Estimates, from a fitted model

# ML-estimated band gap energy [electronvolts]
BaTiSeS1.8O0.2 is 0.42
K<sub>2</sub>Pd<sub>0.97</sub>Os<sub>0.03</sub>Br<sub>4</sub> is 1.7
Y0.06La0.94N is 1.5
Cs<sub>3</sub>Bi<sub>1.95</sub>Sb<sub>0.05</sub>Br<sub>9</sub> is 2.6
Cr<sub>2</sub>O<sub>2.97</sub>S<sub>0.03</sub> is 3.2
AsRbSn is 0.59
AlAs0.1Sb0.9 is 1.6
K<sub>0.7</sub>Rb<sub>0.3</sub>HfCuS<sub>3</sub> is 1.6
Zn<sub>0.97</sub>Ba<sub>0.03</sub>Se is 2.7
K<sub>3</sub>NbS<sub>4</sub> is 3.1
Mg0.5Hg0.5Cu2SnS4 is 1.2
Zn0.88Cu0.12O is 2.9
Cr<sub>2</sub>F<sub>2</sub>O<sub>6</sub>Sn is 2.1
O<sub>11</sub>P<sub>2</sub>SrTa<sub>2</sub> is 4.0
InSe<sub>6</sub>Y<sub>3</sub> is 1.8
K6TaAg3P6S22 is 2.2
AsBa<sub>2</sub>CoSe<sub>5</sub> is 1.1
monoclinic Ca<sub>2</sub>P<sub>0.88</sub>Sb<sub>1.12</sub>S<sub>5</sub> (P2<sub>1</sub>, no. 4) is 2.4
cubic MgSc<sub>2</sub>S<sub>3.4</sub>Se<sub>0.6</sub> (Fd-3m, no. 227) is 2.8
CsZrAgS3 is 1.8
AgBi<sub>2</sub>Se<sub>3</sub>Cl<sub>0.92</sub>Br<sub>0.08</sub> is 0.8
Cs4Tb2CdCl12 is 5.8
LiInSe<sub>1.8</sub>Te<sub>0.2</sub> is 2.4
hexagonal P<sub>0.08</sub>W<sub>0.92</sub>Se<sub>2</sub> (P6<sub>3</sub>/mmc, no. 194) is 1.6